Estimates, from a fitted model

Columns: ML-estimated bulk modulus [GPa]; ML-estimated Young's modulus [gigapascals]; ML-estimated thermal conductivity [W m⁻¹ K⁻¹]; ML-estimated energy of formation [eV/atom]
Eu(BrO3)2 = 36.3 49 2.07 -0.9
Al2NiW2 = 216 270 14.5 -0.26
Na2O9Ru4 = 125 130 4.52 -1.3
RbAlSiO4 = 54 80 2.46 -3.1
F7Rb2Ta (C2/c) = 20.6 27 1.07 -3.4
Ca0.25In0.75ZnO3 = 166 150 4.29 -1.8
Ir2Se3 = 133 160 6.8 -0.37
Fe0.72Cr2.28O4 = 193 190 6.5 -2.2
Nb0.3B2Mo0.7 = 282 480 51 -0.50
Mg0.6Zn2.4N0.98S0.05 = 100 130 5.3 -0.22
AgB0.4Al0.6O2 = 136 120 1.73 -2.0
Y1.68Sb0.32Te3 = 51 68 0.86 -1.3
Br8In2Ni = 13.4 19 0.67 -0.9
GaH3 = 8.8 19 6.0 0.17
LuZn5 = 85 140 39.5 -0.32
AlBTi = 158 320 44.5 -0.73
TiCoSb0.9Sn0.1 (F-43m) = 138 190 14.6 -0.63
LaP0.752Sb0.188 = 77 100 2.21 -1.6
PBrO = 11.0 19 2.93 -1.1
RbAlH4 = 10.1 15 2.59 -0.29
Ca5NiPd4 = 59 59 72 -0.53
Al3LaO6 = 149 200 4.48 -3.6
Ni2.7Mg0.3As2O8 = 132 160 5.1 -1.5
Be4H2O9Sn2 (Cmc21) = 112 190 5.9 -2.3